| crystal | symmetry | method | remark | result |
|---|---|---|---|---|
| Ni₅Ga₃ | Pbam, orthorhombic | ML-r2SCAN | - | plasma frequency 3.25 eV |
| GaS monolayer/Hf(101̄0) | - | ML-r2SCAN+rVV10 with HSE06 band edges | this method failed a lab check | electron Schottky barrier 1.76 eV |
| Ca2GaCo7 | P-4m2 | ML-r2SCAN | - | predicted VBM–CBM gap 0.00 eV |
| Y₂CoPtO₆ | P312, trigonal | ML-r2SCAN+U | - | average electron effective mass 4.4 mₑ |